Surrogate-model predictions

1. alpha-quartz SiO2 (space group P3221), Cu on Si's site next to interstitial F: estimated HSE06 hybrid DFT pair binding energy (Cu_Si (q = 0) + F_i (q = +1) -> (Cu_Si–F_i) (q = +1), energy released on pairing) 1.38 eV
2. monoclinic HfO2 (space group P21/c), P on Hf's site next to a vacancy of Hf: surrogate HSE06 hybrid DFT pair binding energy (P_Hf (q = +1) + V_Hf (q = 0) -> (P_Hf–V_Hf) (q = +1), energy released on pairing) 0.8 eV